Estimated by a model fitted to DFT

cuprite (Cu2O), In_Cu-Y_Cu pair / ML-HSE06 (remark: shallow levels aren't counted) / +2/+1 level below the conduction band minimum 0.88 eV
monoclinic ZrO2 [P21/c], S-on-O substitution paired with a single F atom replacing O at nearest-neighbour distance / ML-estimated HSE06 (remark: shallow levels aren't counted) / distance of the +3/+1 level below the conduction band 3.43 eV
HfZrO4 [Pc], Mg_Hf substitution paired with a S_O substitution, an ordered alloy / ML-HSE06 (remark: shallow levels aren't counted) / +2/0 level below the conduction band minimum 3.35 eV
orthorhombic Si2N2O, W on the Si site paired with a Na interstitial / ML-HSE06 (remark: shallow levels aren't counted) / transition level below conduction band (-1/-2) 0.15 eV
zinc-blende GaP, Cd_Ga substitution next to a Fe atom occupying a Ga site / surrogate HSE06 (remark: shallow levels aren't counted) / depth of the -1/-2 level below the CBM 0.98 eV
monoclinic HfO2 [P21/c], complex of an Ag_Hf substitution and a tin atom occupying a hafnium site / ML-estimated HSE06 (remark: shallow levels aren't counted) / -3/-5 level below the conduction band minimum 0.66 eV
h-BN [P63/mmc], extra, interstitial Mn atom beside a Fe_i interstitial / ML-predicted HSE06 (remark: shallow levels aren't counted) / transition level below conduction band (0/-1) 0.83 eV
diamond, Si replacing a C atom next to a Cu interstitial / surrogate HSE06 (remark: shallow levels aren't counted) / CBM-referenced depth of ε(+1/0) 1.95 eV
InGaZnO4 [P2/m], Ti occupying one Zn site as a nearest neighbour of Na substituting for In, an ordered alloy / estimated HSE06 (remark: shallow levels aren't counted) / depth of the +1/0 level below the CBM 2.62 eV
alpha-GaN, one S atom in place of a host N atom immediately neighbouring the Br-on-N substitution / ML-predicted HSE06 (remark: shallow levels aren't counted) / transition level below conduction band (+3/+1) 0.67 eV
zinc-blende ZnSe [F-43m], Cd on Zn's site next to F on Se's site / ML-HSE06 (remark: shallow levels aren't counted) / depth of the +1/-1 level below the CBM 0.23 eV
rock-salt MgO, first-neighbour pair formed by one P atom in place of a host Mg atom and I on the O sublattice / ML-HSE06 (remark: shallow levels aren't counted) / ε(+4/+2) measured down from the conduction band edge 4.09 eV